Machine-learning estimates, not calculations

Formula & Space group & System & Functional & Remark & Result \\
\hline
BeO & P63mc & interstitial Zr diffusion, wurtzite, charge 0 & ML-r2SCAN & - & rate-limiting migration barrier 1.33 eV \\
Y2O3 & Ia-3 & Au(i) with charge +3, bixbyite & ML-r2SCAN & - & energy barrier for diffusion (excluding formation) 1.48 eV \\
anatase TiO2 & - & +1 state of F_O with a neighbouring V_O & surrogate r2SCAN & - & migration barrier 2.22 eV \\
4H-SiC & P63mc & one Fe atom in place of a host Si atom paired with F at a site normally held by C at nearest-neighbour distance & ML-HSE06 & shallow levels aren't counted & location of ε(0/-1) above the valence band edge 2.38 eV \\